ML estimates for materials that may not exist:

Within ML-r2SCAN+rVV10 with HSE06 band edges, a vacancy on the S sublattice (V_S) in monoclinic Fr₃Li₃Sn₂PbS₆ [No. 12] (in the growth that favours it most) (remark: further charges may be stable) is found to have a formation energy with the Fermi level at midgap of 1.29 eV. Within ML-r2SCAN with HSE06 band edges, interstitial Ga in GaTaF6 [P1] (in the growth that favours it most) (remark: further charges may be stable) is found to have a formation energy with the Fermi level at midgap of 1.00 eV. Cr substituting for Cu (Cr_Cu) in hexagonal CuAlO₂ [No. 194] (in the growth that favours it most) was studied in ML-r2SCAN with HSE06 band edges (remark: further charges may be stable), where its formation energy with the Fermi level at midgap equals 3.54 eV. A vacancy on the Bi sublattice (V_Bi) in cubic Bi₁₂HfO₂₀ [No. 197] (in the growth that favours it most) was studied in ML-r2SCAN with HSE06 band edges (remark: further charges may be stable), where its formation energy with the Fermi level at midgap equals 2.01 eV. Within an ML model of the study of a defect (r2SCAN, against HSE06's band edges, with one trapped carrier's self-interaction removed), Bi on Ti's site in Sr2TiO4 [I4/mmm] (remark: further charges may be stable) is found to have a defect formation energy at mid-gap under the most favorable growth conditions of 0.77 eV. Within ML-r2SCAN with HSE06 band edges, a vacancy on the N sublattice (V_N) in orthorhombic AgNO₃ [No. 61] (in the growth that favours it most) (remark: further charges may be stable) is found to have a formation energy with the Fermi level at midgap of 2.56 eV. F substituting for O (F_O) in trigonal AlSiO₃ [No. 162] (in the growth that favours it most) was studied in ML-r2SCAN with HSE06 band edges (remark: further charges may be stable), where its formation energy with the Fermi level at midgap equals 1.78 eV. Interstitial Br in Mg2B24C [P-4n2] (in the growth that favours it most) was studied in ML-r2SCAN with HSE06 band edges (remark: further charges may be stable), where its formation energy with the Fermi level at midgap equals 8.12 eV. Within ML-r2SCAN+rVV10 with HSE06 band edges, Bi on Se's site in CdZnSe2 [Pmn21] (in the growth that favours it most) (remark: further charges may be stable) is found to have a formation energy with the Fermi level at midgap of 1.52 eV. Within an ML model of the study of a defect (r2SCAN+rVV10, against HSE06's band edges), Hf substituting for Mn (Hf_Mn) in monoclinic Mn₂GeSe₄ [No. 12] (remark: further charges may be stable) is found to have a defect formation energy at mid-gap under the most favorable growth conditions of 0.74 eV. A Na interstitial (Naᵢ) in monoclinic MgGa₂O₄ [No. 13] was studied in an ML model of the study of a defect (r2SCAN, against HSE06's band edges) (remark: further charges may be stable), where its defect formation energy at mid-gap under the most favorable growth conditions equals 2.45 eV. Within ML-r2SCAN with HSE06 band edges, C substituting for P (C_P) in monoclinic BeSiAsP [No. 9] (in the growth that favours it most) (remark: further charges may be stable) is found to have a formation energy with the Fermi level at midgap of 1.53 eV.